Surrogate-model predictions

{"compound": "Na(110) on PbWO4(001) (scheelite structure)", "method": "surrogate r2SCAN+rVV10", "remark": "this method failed a lab check: a work of adhesion's change between two substrates", "work of separation [J/m²]": 0.8}